Surrogate-model predictions for real and hypothetical materials.

Q: What does ML-r2SCAN+D3 give for a-As₃₃Sb₁₅Se₄₀Si₁₂ (remark: a learned potential made the glass)?
A: The energy of formation per atom is -0.12 eV per atom.

Task: estimate the ML-r2SCAN+D3 result for amorphous Ge28Te39Ga33 (remark: a learned potential made the glass).
Answer: energy of formation per atom -0.18 eV per atom

Task: estimate the ML-r2SCAN+D3 result for amorphous Si19Ga7Te74 (remark: a learned potential made the glass).
Answer: energy of formation per atom 0.00 eV per atom

Q: What does ML-r2SCAN meta-GGA give for a-Si₀.₄₈Ta₀.₄₅Sr₀.₀₇OxNy (N/(N+O) = 0.06) (remark: a learned potential made the glass)?
A: The energy of formation per atom is -2.84 eV per atom.

Task: estimate the ML-r2SCAN meta-GGA result for amorphous Al42Sr37Si21 oxide (remark: a learned potential made the glass).
Answer: energy of formation per atom -3.18 eV per atom

Task: estimate the ML-r2SCAN+D3 result for amorphous Sb12Se54Te34 (remark: a learned potential made the glass).
Answer: energy of formation per atom 0.03 eV per atom

Q: What does ML-r2SCAN+D3 give for amorphous As43Sb14Se25Te18 (remark: a learned potential made the glass)?
A: The energy of formation per atom is 0.03 eV per atom.

Q: What does ML-r2SCAN meta-GGA give for amorphous Al72As28 oxynitride with 23% N (remark: a learned potential made the glass)?
A: The energy of formation per atom is -2.38 eV per atom.

Task: estimate the ML-r2SCAN meta-GGA result for a-Ta₂O₅-Al₂O₃-SiO₂ (35.5 mol% Al₂O₃ and 13.1 mol% SiO₂, balance Ta₂O₅) (remark: a learned potential made the glass).
Answer: energy of formation per atom -2.99 eV per atom

Task: estimate the ML-r2SCAN meta-GGA result for a-Si₀.₈₁Mg₀.₁₉OxNy (N/(N+O) = 0.34) (remark: a learned potential made the glass).
Answer: energy of formation per atom -2.20 eV per atom

Q: What does ML-r2SCAN+D3 give for a-As₁₂Sb₁₉Te₆₉ (remark: a learned potential made the glass)?
A: The energy of formation per atom is 0.06 eV per atom.

Q: What does ML-r2SCAN meta-GGA give for a-Si₀.₅₉Y₀.₄₁OxNy (N/(N+O) = 0.25) (remark: a learned potential made the glass)?
A: The energy of formation per atom is -2.78 eV per atom.

Task: estimate the ML-r2SCAN meta-GGA result for a-La₀.₃₈Si₀.₃₄Y₀.₂₈OxNy (N/(N+O) = 0.15) (remark: a learned potential made the glass).
Answer: energy of formation per atom -3.18 eV per atom

Q: What does ML-r2SCAN meta-GGA give for a-Si₀.₇₈Sr₀.₁₆Ti₀.₀₆OxNy (N/(N+O) = 0.3) (remark: a learned potential made the glass)?
A: The energy of formation per atom is -2.38 eV per atom.

Q: What does ML-r2SCAN+D3 give for a-Ge₁₉Se₄₆Si₃₅ (remark: a learned potential made the glass)?
A: The energy of formation per atom is -0.18 eV per atom.

Task: estimate the ML-r2SCAN meta-GGA result for a-Si₀.₈₇Y₀.₁₃OxNy (N/(N+O) = 0.38) (remark: a learned potential made the glass).
Answer: energy of formation per atom -2.22 eV per atom